1. Ca3MgGeN4 (Pnna): ML-DFT-r2SCAN m_h* 1.95 m_0